Surrogate-model predictions

{"formula": "Fd-3m SrPd2(110) on P6/mmm ZrB2(10-11)", "xc": "surrogate r2SCAN+rVV10", "work of separation per unit area [J m⁻²]": 2.8}
{"formula": "P4/mmm BaNb7O9(001) on P63/mmc Li3P(0001)", "xc": "surrogate r2SCAN+rVV10", "remark": "this method failed a lab check: work of separation", "work of separation per unit area [J m⁻²]": 1.2}
{"formula": "tetragonal V5Si3 (101) on top of orthorhombic Mo2C (010)", "xc": "surrogate r2SCAN+rVV10", "work of separation per unit area [J m⁻²]": 5.3}
{"formula": "orthorhombic K2Se3 (110) on top of orthorhombic Bi2O2S (110)", "xc": "surrogate r2SCAN+rVV10", "work of separation per unit area [J m⁻²]": 0.5}
{"formula": "cubic Nb3Sn (111) on top of hexagonal Be (10-10)", "xc": "surrogate r2SCAN+rVV10", "work of separation per unit area [J m⁻²]": 3.8}
{"formula": "Pm-3m SrMg(111) on P4/nmm Ba2OTe(001)", "xc": "surrogate r2SCAN+rVV10", "remark": "this method failed a lab check: work of separation", "work of separation per unit area [J m⁻²]": 0.5}
{"formula": "P63/mmc Zr(10-10) on R-3m Pt2Te3(0001)", "xc": "surrogate r2SCAN+rVV10", "work of separation per unit area [J m⁻²]": 2.5}
{"formula": "cubic Al (111) on top of cubic YZn (100)", "xc": "surrogate r2SCAN+rVV10", "work of separation per unit area [J m⁻²]": 2.4}
{"formula": "tetragonal YB4 (100) on top of hexagonal NbN (10-10)", "xc": "surrogate r2SCAN+rVV10", "work of separation per unit area [J m⁻²]": 2.1}
{"formula": "hexagonal MoS2 (0001) on top of cubic BAs (110)", "xc": "surrogate r2SCAN+rVV10", "work of separation per unit area [J m⁻²]": 0.3}
{"formula": "tetragonal Ti2N (210) on top of tetragonal CuInTe2 (103)", "xc": "surrogate r2SCAN+rVV10", "remark": "this method failed a lab check: work of separation", "work of separation per unit area [J m⁻²]": 2.5}
{"formula": "cubic YH2 (111) on top of cubic RhSi (111)", "xc": "surrogate r2SCAN+rVV10", "work of separation per unit area [J m⁻²]": 3.2}
{"formula": "Ca (001) deposited on ReO3 (110)", "xc": "surrogate r2SCAN+rVV10", "remark": "this method has passed no lab check, and failed one on pairs that react", "interface separation energy [J m⁻²]": 2.7}
{"formula": "trigonal La2O2Se (01-11) on top of cubic SrTiO3 (110)", "xc": "surrogate r2SCAN+rVV10", "work of separation per unit area [J m⁻²]": 1.2}
{"formula": "Fm-3m InTe(100) on Pm-3m TiIr3(100)", "xc": "surrogate r2SCAN+rVV10", "work of separation per unit area [J m⁻²]": 2.4}
{"formula": "cubic Sc3InN (100) on top of cubic CoSi2 (110)", "xc": "surrogate r2SCAN+rVV10", "work of separation per unit area [J m⁻²]": 2.9}
{"formula": "cubic LaRu2 (111) on top of cubic NbRh3 (100)", "xc": "surrogate r2SCAN+rVV10", "work of separation per unit area [J m⁻²]": 3.3}
{"formula": "Pmn21 Cu3AsS4(010) on P42/nmc ZrO2(101)", "xc": "surrogate r2SCAN+rVV10", "work of separation per unit area [J m⁻²]": 0.8}
{"formula": "tetragonal Sn (110) on top of hexagonal K3Bi (10-10)", "xc": "surrogate r2SCAN+rVV10", "remark": "this method failed a lab check: work of separation", "work of separation per unit area [J m⁻²]": 0.7}
{"formula": "hexagonal NdGa2 (0001) on top of cubic Pb (110)", "xc": "surrogate r2SCAN+rVV10", "work of separation per unit area [J m⁻²]": 1.8}
{"formula": "P21/m HfTe3(001) on Pnma CaH2(011)", "xc": "surrogate r2SCAN+rVV10", "remark": "this method failed a lab check: work of separation", "work of separation per unit area [J m⁻²]": 0.5}
{"formula": "Fm-3m GeTe(100) on F-43m ZnTe(100)", "xc": "surrogate r2SCAN+rVV10", "work of separation per unit area [J m⁻²]": 0.6}
{"formula": "tetragonal Ba2CaWO6 (110) on top of tetragonal Ba2PbO4 (001)", "xc": "surrogate r2SCAN+rVV10", "work of separation per unit area [J m⁻²]": 2.2}
{"formula": "cubic TlCl (110) on top of tetragonal Si3Ge (112) [diamond structure (110)]", "xc": "surrogate r2SCAN+rVV10", "work of separation per unit area [J m⁻²]": 0.8}
{"formula": "monoclinic ZrTe3 (10-1) on top of cubic LaMg (110)", "xc": "surrogate r2SCAN+rVV10", "work of separation per unit area [J m⁻²]": 2.1}
{"formula": "orthorhombic Pd3Te2 (110) on top of tetragonal TaAs (103)", "xc": "surrogate r2SCAN+rVV10", "work of separation per unit area [J m⁻²]": 1.7}
{"formula": "cubic HoRh (110) on top of orthorhombic SrZnO2 (001)", "xc": "surrogate r2SCAN+rVV10", "remark": "this method failed a lab check: work of separation", "work of separation per unit area [J m⁻²]": 2.2}
{"formula": "tetragonal CuInS2 (101) on top of cubic CrN (100)", "xc": "surrogate r2SCAN+rVV10", "work of separation per unit area [J m⁻²]": 1.1}
{"formula": "cubic VN (100) on top of tetragonal TmOI (001)", "xc": "surrogate r2SCAN+rVV10", "remark": "this method failed a lab check: work of separation", "work of separation per unit area [J m⁻²]": 0.4}
{"formula": "tetragonal CaZnF4 (001) on top of orthorhombic CaNb2O6 (010)", "xc": "surrogate r2SCAN+rVV10", "work of separation per unit area [J m⁻²]": 1.3}
{"formula": "orthorhombic CrB4 (100) on top of orthorhombic BaCO3 (101)", "xc": "surrogate r2SCAN+rVV10", "remark": "this method failed a lab check: work of separation", "work of separation per unit area [J m⁻²]": 1.5}
{"formula": "Fd-3m LaPt2(100) on Fd-3m SrPd2(100)", "xc": "surrogate r2SCAN+rVV10", "work of separation per unit area [J m⁻²]": 3.4}